Estimates, from a fitted model

For each compound: ML-estimated band gap [eV]; ML-estimated volume per atom [Å³ per atom]; ML-estimated melting point T_m [K]; ML-estimated thermal conductivity [W/m·K]; ML-estimated ε_0
BiNaOI2 = 1.86 29 792 0.59 22.3
AgTm3BaTe6 = 1.20 32 1548 0.78 15.5
AlSb0.29P0.71 = 1.86 23 1809 17.6 10.7
Cs2Se2Br3F3 = 2.47 29 507 0.464 6.9
Tl3AuS2 = 1.32 27 771 0.59 25.5
PrS2O8 = 6.52 13.3 880 1.79 9.3
LiLaO2 = 5.34 13.4 1942 2.91 25.5
Fe2LaO6Yb = 1.97 11.6 2034 4.00 31.9
Ca0.08Sr0.92BeO2 (Pnma, #62) = 5.98 12.6 1944 3.05 10.3
CsLaCd0.8Zn0.2Se3 (Cmcm, #63) = 2.68 33 1360 0.69 11.2
NiBaOSe = 0.77 20 1554 2.09 17.9
La2.7Nd0.3GaCuSe7 = 1.83 25 1454 0.76 15.8
Li2Sn(AsSe3)2 = 1.32 24 725 0.91 24.1
Ho0.9985Ce0.0015AlO3 = 7.77 10.1 2219 6.8 16.1
Y0.995Eu0.005AsO4 = 5.89 13.0 1932 11.1 9.2
Ca3AsO4Br = 4.50 17.0 1542 1.96 9.3
C2/m Al0.47Fe1.53O3 = 2.19 10.1 1762 8.5 17.7
SnEuKS4 (P21, #4) = 1.49 27 1112 1.19 10.5
LaV2TmO8 = 3.44 13.8 1924 5.2 12.0
BiSeP0.03Cl0.97O3 = 3.40 17.7 855 0.93 22.3
Hg3Ag6As4S12 = 2.05 22 810 0.299 15.6
HgTl4F6 (Pbam, #55) = 3.18 19.9 596 0.54 20.4
SrHI0.92Cl0.08 = 4.38 26 1062 1.30 9.6
P-3m1 Fe0.17V0.8Nb0.2S2 = 0.34 17.3 1446 2.41 18.4
La0.98Bi0.02Cl3 = 6.56 27 1114 1.25 10.3
Yb0.05Nd1.95Hf2O7 = 5.00 13.7 2620 1.99 24.8
As4Fe2O9 = 2.29 14.3 937 2.62 8.6
Ba0.62Sr0.38Si2 = 1.22 25 1480 13.8 18.3
RbNbFe2S5 = 1.03 22 1382 1.32 12.8
Zn3Er2P4S16 (Pbcn, #60) = 2.87 22 1104 1.30 9.3
Na2BaO2 = 4.38 17.1 1558 3.49 15.0
SmZn3Mo4ClO16 = 3.37 15.3 1366 1.75 9.4